ML-r²SCAN+rVV10 with HSE06 band edges gives a NbPd₃(001) (I4/mmm)/CaSc₂O₄(001) (Pnma) stack (remark: this method failed a lab check) a Schottky barrier Φn of 1.20 eV.
ML-r²SCAN+rVV10 gives CsKLi₂O₂ (space group P4/nmm, No. 129) a rigidity modulus of 16.8 GPa.